zirconium-iron-tantalum metallic glass (45 at.% Zr, 36 at.% Fe and 19 at.% Ta); ML-r2SCAN meta-GGA (remark: a learned potential made the glass); gravimetric density 8.84 g/cm^3
amorphous SiO$_2$/HfO$_2$ with a mixed-oxide dipole layer (50% Sr, 50% W); ML-r2SCAN meta-GGA (remark: a learned potential made the glass; this method failed a lab check; the HfO2 is largely crystalline); ΔV$_{th}$ -0.662 V
CuPd(110)/Sb$_2$O$_3$(100) interface; ML-r²SCAN+rVV10 with HSE06 band edges; Schottky barrier Φ$_n$ 1.40 eV
BiFe2BP2O10 (P21/m); ML-r²SCAN+U; bulk modulus B$_0$ 108 GPa
Al$_2$SnS$_4$ (Cccm); ML-HSE06 hybrid DFT; electronic contribution to the dielectric constant 6.58
Ga$_4$Te$_8$Mo$_3$W$_3$ (I2$_1$2$_1$2$_1$); ML-r2SCAN meta-GGA; modulus of rigidity 28.0 GPa
InZn on amorphous HfO2 with 4.5 O/nm² between them; ML-r2SCAN meta-GGA (remark: a learned potential made the glass; this method failed a lab check); effective workfunction Φ$_{eff}$ 4.50 eV
BaScAl$_2$Cu$_2$Ge$_4$ (I-4m2); ML-r2SCAN meta-GGA; Drude plasma frequency 3.41 eV
Hg$_2$Ir$_2$O$_7$ (Fd-3m); ML-r2SCAN meta-GGA; estimated band-gap energy 0.00 eV
Zn7Ni8VO16 (R-3m); ML-r²SCAN+U; effective mass of holes 9.0 m0
amorphous Al51Mo33Si12Sr4 oxide; ML-r²SCAN+rVV10 (remark: a learned potential made the glass); E 78 GPa
SrAgPd (Imma); ML-r2SCAN meta-GGA; bulk modulus B$_0$ 70 GPa